Estimated by a model fitted to DFT

{"compound": "TiAl₃(101) on top of In(101)", "method": "surrogate r2SCAN+rVV10", "work per unit area to separate the interface into two free surfaces [J m-2]": 2.06}
{"compound": "CoGe(110) on top of SrRuO₃(010)", "method": "surrogate r2SCAN+rVV10", "work per unit area to separate the interface into two free surfaces [J m-2]": 2.5}
{"compound": "Nd₂O₃(0001) on top of YF₃(101)", "method": "surrogate r2SCAN+rVV10", "work per unit area to separate the interface into two free surfaces [J m-2]": 1.11}
{"compound": "FeB(110) on top of Ti₈C₅(011̄2)", "method": "surrogate r2SCAN+rVV10", "work per unit area to separate the interface into two free surfaces [J m-2]": 3.48}
{"compound": "P4/mbm V3B2(100) on P42/mnm MgF2(100)", "method": "surrogate r2SCAN+rVV10", "remark": "this method failed a lab check: work of separation", "work per unit area to separate the interface into two free surfaces [J m-2]": 1.2}
{"compound": "P-62m Pd2Si(10-10) on Pm-3m TiRu(110)", "method": "surrogate r2SCAN+rVV10", "work per unit area to separate the interface into two free surfaces [J m-2]": 4.07}
{"compound": "LaGa₂(0001) on top of Gd₂BiO₂(001)", "method": "surrogate r2SCAN+rVV10", "work per unit area to separate the interface into two free surfaces [J m-2]": 2.46}
{"compound": "Hf(0001) on top of MnF₂(101)", "method": "surrogate r2SCAN+rVV10", "remark": "this method failed a lab check: work of separation", "work per unit area to separate the interface into two free surfaces [J m-2]": 2.9}
{"compound": "Pt(100) on top of Cu₂ZnGeTe₄(001)", "method": "surrogate r2SCAN+rVV10", "remark": "this method failed a lab check: work of separation", "work per unit area to separate the interface into two free surfaces [J m-2]": 2.55}
{"compound": "P42/mnm CoGa3(100) on Fddd BaAu2P4(011)", "method": "surrogate r2SCAN+rVV10", "remark": "this method failed a lab check: work of separation", "work per unit area to separate the interface into two free surfaces [J m-2]": 1.69}
{"compound": "IrO₂(110) on top of Ni(111)", "method": "surrogate r2SCAN+rVV10", "work per unit area to separate the interface into two free surfaces [J m-2]": 2.67}
{"compound": "Sr₂Ru₃O₁₀(100) on top of PtSb(101̄0)", "method": "surrogate r2SCAN+rVV10", "work per unit area to separate the interface into two free surfaces [J m-2]": 1.18}
{"compound": "CuAu(101) on Mo2C(101) (ζ-Fe2N structure)", "method": "surrogate r2SCAN+rVV10", "remark": "this method has passed no lab check, and failed one on pairs that react", "reversible work per unit area to separate the interface into two free surfaces [J m-2]": 2.91}
{"compound": "interface between Ti(0001) and HfN(001)", "method": "surrogate r2SCAN+rVV10", "remark": "this method has passed no lab check, and failed one on pairs that react", "reversible work per unit area to separate the interface into two free surfaces [J m-2]": 3.64}
{"compound": "Pt(100) on top of NbPd₃(112)", "method": "surrogate r2SCAN+rVV10", "work per unit area to separate the interface into two free surfaces [J m-2]": 4.72}
{"compound": "interface between Al(111) and C-terminated Ti₃AlC(001)", "method": "surrogate r2SCAN+rVV10", "remark": "this method has passed no lab check, and failed one on pairs that react", "reversible work per unit area to separate the interface into two free surfaces [J m-2]": 2.69}
{"compound": "Sc₃InN(100) on top of ZnSe₂(100)", "method": "surrogate r2SCAN+rVV10", "remark": "this method failed a lab check: work of separation", "work per unit area to separate the interface into two free surfaces [J m-2]": 3.82}
{"compound": "Hf₂S(0001) on top of CuGaO₂(112̄0)", "method": "surrogate r2SCAN+rVV10", "remark": "this method failed a lab check: work of separation", "work per unit area to separate the interface into two free surfaces [J m-2]": 3.14}
{"compound": "P42/mnm MoO2(001) on R-3m PdCoO2(01-15)", "method": "surrogate r2SCAN+rVV10", "work per unit area to separate the interface into two free surfaces [J m-2]": 2.02}
{"compound": "ScPt₃(110) on top of PtSn(101̄0)", "method": "surrogate r2SCAN+rVV10", "work per unit area to separate the interface into two free surfaces [J m-2]": 3.17}
{"compound": "VN(100) on top of ScNi₂(110)", "method": "surrogate r2SCAN+rVV10", "work per unit area to separate the interface into two free surfaces [J m-2]": 2.85}
{"compound": "CoGe(110) on top of Mo₂C(101)", "method": "surrogate r2SCAN+rVV10", "work per unit area to separate the interface into two free surfaces [J m-2]": 4.19}
{"compound": "P63/mcm Ti5Si3(10-10) on P-6m2 ZrTe(10-11)", "method": "surrogate r2SCAN+rVV10", "work per unit area to separate the interface into two free surfaces [J m-2]": 2.89}
{"compound": "Pd₇Se₂(001) on top of YGe₃(010)", "method": "surrogate r2SCAN+rVV10", "work per unit area to separate the interface into two free surfaces [J m-2]": 3.68}